Values estimated by a neural network

Task: estimate the ML-r2SCAN result for a neutral N vacancy in NaScGaZr2N5 (R3m) (N-rich).
Answer: formation enthalpy 2.57 eV

Task: estimate the ML-r2SCAN result for (Ac,Ce)O_x-inserted amorphous SiO2/HfO2 (inserted cations: 75% Ac, 25% Ce) (remark: a learned potential made the glass; this method failed a lab check; the HfO2 is largely crystalline).
Answer: ΔVt -0.563 V

Q: What does ML-r2SCAN give for tantalum oxyphosphate (P2_12_12_1, no. 19)?
A: The hole effective mass is 3.9 m_0.

Q: What does ML-r2SCAN+rVV10 give for Sr8Mn7SnAs8 (C2/m, no. 12)?
A: The plasma frequency is 0.70 eV.

Task: estimate the ML-r2SCAN+rVV10 with HSE06 band edges result for GeSb2Te4 (0001) deposited on RbYS2 (0001).
Answer: hole barrier from the film into the substrate -0.09 eV

Task: estimate the ML-HSE06 with spin–orbit coupling result for Al0.0625Ga0.9375Sb/In0.75Al0.25As0.75Sb0.25 on InP(001) (remark: this method failed a lab check).
Answer: electron barrier from the first layer into the second layer -0.64 eV

Q: What does ML-r2SCAN give for the (110) surface of C4H7BrINS2 (Cc)?
A: The r²SCAN ΔE_ads(H) is 0.55 eV.

Q: What does ML-HSE06 give for Zr_Ca in Ca2ZrS4 (Pbam, no. 55) (remark: further charges may be stable)?
A: The ε(0/+1) − E_v is 2.25 eV.